Estimated by a model fitted to DFT

1. Cmcm ScGe2(021) on Pm-3m CoAl(110): ML-estimated r2SCAN+rVV10 work of separation 2.84 J/m²
2. Hf(0001) on CaF2(110) (fluorite structure): ML-estimated r2SCAN+rVV10 (remark: this method failed a lab check: a work of adhesion's change between two substrates) work of separation 0.97 J/m²
3. SrMg(100) deposited on CsBr(100): ML-estimated r2SCAN+rVV10 (remark: this method failed a lab check: work of separation) work of separation 0.32 J/m²
4. CaTiO$_{3}$(100) covered by In(101): ML-estimated r2SCAN+rVV10 (remark: this method failed a lab check: a work of adhesion's change between two substrates) work of separation 0.61 J/m²
5. RbNdSe$_{2}$(0001) deposited on CaMg$_{2}$As$_{2}$(0001): ML-estimated r2SCAN+rVV10 work of separation 0.29 J/m²
6. AgIn$_{5}$Se$_{8}$(001) deposited on SrHfO$_{3}$(010): ML-estimated r2SCAN+rVV10 work of separation 0.68 J/m²
7. TmIn$_{3}$(100) deposited on HoAs(100): ML-estimated r2SCAN+rVV10 work of separation 1.29 J/m²
8. TbNiSb(100) deposited on tetragonal BaTiO$_{3}$(100): ML-estimated r2SCAN+rVV10 work of separation 1.94 J/m²
9. R-3m RbTmO2(0001) on R-3m CuInO2(11-20): ML-estimated r2SCAN+rVV10 work of separation 0.49 J/m²
10. MoSi$_{2}$(001) deposited on CdO(100): ML-estimated r2SCAN+rVV10 (remark: this method failed a lab check: work of separation) work of separation 3.09 J/m²
11. P4/nmm ZrSiSe(001) on Fd-3m C(110): ML-estimated r2SCAN+rVV10 (remark: this method failed a lab check: work of separation) work of separation 1.23 J/m²
12. TaAs(001) deposited on Pd$_{4}$Se(001): ML-estimated r2SCAN+rVV10 work of separation 4.85 J/m²